| crystal | space group | case | theory | result |
|---|---|---|---|---|
| Br1 Hg2 Sb3 | C2/c | T = 300 K | ML-r2SCAN+rVV10 | frequency below which heat is carried (90%) 91 cm-1 |
| Cu1 Ga5 Te8 | P$\bar{4}$2m | - | ML-HSE06+D3 | predicted least direct gap 1.12 eV |